ML estimates for possibly hypothetical materials (not first-principles results).

AgSeO3 in P-1 | ML-r²SCAN+rVV10 | hole effective mass: 3.20 m_e
Cd2H3Cl in P-3m1 | ML-r²SCAN | hole effective mass: 0.64 m_e
YSb15O24 in Pm | ML-r²SCAN | hole effective mass: 5.6 m_e
Ac2PH2I in P-3m1 | ML-r²SCAN | hole effective mass: 0.81 m_e
tantalum vanadium nitride (Ta5VN6) in P-6m2 | ML-HSE06 with spin–orbit coupling | hole effective mass: 0.52 m_e
Ti3H18N3Na3O9S3 in R-3 | ML-r²SCAN+rVV10 | hole effective mass: 8.9 m_e
scandium gallium oxide (ScGa3O6) in C2/m | ML-r²SCAN | hole effective mass: 2.94 m_e
MnAs2O4 in P42/mbc | ML-r²SCAN+U | hole effective mass: 7.0 m_e
MnIF6 in C2/m | ML-r²SCAN+rVV10 | hole effective mass: 2.56 m_e
NaLiPo in P4/nmm | ML-r²SCAN+rVV10 | hole effective mass: 0.78 m_e
PaBr4Cl in I4/m | ML-r²SCAN+rVV10 | hole effective mass: 2.72 m_e
Hf7H12C14I3N3O3 in P-1 | ML-r²SCAN+rVV10 | hole effective mass: 1.97 m_e
calcium palladium vanadium oxide (Ca2PdV2O8) in P21/c | ML-r²SCAN+rVV10 | hole effective mass: 8.1 m_e
RbNaZn2F6 in Immm | ML-r²SCAN | hole effective mass: 1.81 m_e
V6H14Mn2N2O10P2 in P21/c | ML-r²SCAN+rVV10 | hole effective mass: 19.4 m_e
ScIn2Cl3F6 in I-43m | ML-r²SCAN | hole effective mass: 5.0 m_e
Co4OS3 in Pmn21 | ML-r²SCAN+rVV10 | hole effective mass: 2.83 m_e
manganese niobium oxide (MnNbO5) in Pnma | ML-r²SCAN+U | hole effective mass: 4.0 m_e
yttrium gallium fluoride (YGaF6) in P-3c1 | ML-r²SCAN+U+rVV10 | hole effective mass: 7.4 m_e
ThAgP2Se6 in Cmmm | ML-r²SCAN+rVV10 | hole effective mass: 1.14 m_e
C7H7I in P21 | ML-r²SCAN+rVV10 | hole effective mass: 4.6 m_e
cesium silver iodide (CsAgI2) in P-62c | ML-r²SCAN+rVV10 | hole effective mass: 1.64 m_e
RbAu(IO3)4 in P1 | ML-r²SCAN | hole effective mass: 9.5 m_e
LiAcOTe in P4/nmm | ML-r²SCAN | hole effective mass: 0.71 m_e